Output of a DFT surrogate for real and hypothetical materials (not first-principles results):

[ML-r²SCAN] orthorhombic HfZn10B6O21 (Cmm2): predicted derivative of the smallest direct gap with respect to ln V = -3.54 eV
[ML-r²SCAN] rhombohedral Mn3Mo2(PO4)6 (R3): predicted derivative of the smallest direct gap with respect to ln V = 0.94 eV
[ML-r²SCAN] monoclinic CsRb2BAs2 (C2/c): predicted derivative of the smallest direct gap with respect to ln V = -1.82 eV
[ML-r²SCAN] monoclinic Ca2ZrInSnN5 (P2/c): predicted derivative of the smallest direct gap with respect to ln V = -3.51 eV
[ML-r²SCAN] monoclinic Sr2TiB2O7 (C2/c): predicted derivative of the smallest direct gap with respect to ln V = -2.33 eV
[ML-r2SCAN+rVV10] B8H7EuO9S (P-1): predicted derivative of the smallest direct gap with respect to ln V = -1.46 eV
[ML-r²SCAN] Sr2Nb2O7 (C2/m): predicted derivative of the smallest direct gap with respect to ln V = -1.44 eV
[ML-r²SCAN] MgZnTeS (P3m1): predicted derivative of the smallest direct gap with respect to ln V = -2.67 eV
[ML-r2SCAN+rVV10] orthorhombic K6MgS4 (Ima2): predicted derivative of the smallest direct gap with respect to ln V = -2.48 eV
[ML-r2SCAN+rVV10] NiMo2O8(O2) (P-1): predicted derivative of the smallest direct gap with respect to ln V = 0.97 eV
[ML-r²SCAN] BaAlGeH (P3m1): predicted derivative of the smallest direct gap with respect to ln V = -1.28 eV
[ML-r²SCAN] hexagonal K2LiGaAs2 (P-62c): predicted derivative of the smallest direct gap with respect to ln V = -4.12 eV